Properties predicted by machine learning for known or invented materials (not calculations)

## Ge0.96875Sn0.03125/Hg0.3125Zn0.6875S interface, strained to ZnSe (001)
ML-HSE06+SOC results
remark: this method failed a lab check
valence band offset of Ge0.96875Sn0.03125 with respect to Hg0.3125Zn0.6875S: 1.7 eV

## In0.6875Ga0.3125P/Al0.0625Ga0.9375As0.4375Sb0.5625 interface, strained to GaAs (110)
ML-HSE06+SOC results
remark: this method failed a lab check
valence band offset of In0.6875Ga0.3125P with respect to Al0.0625Ga0.9375As0.4375Sb0.5625: -1.1 eV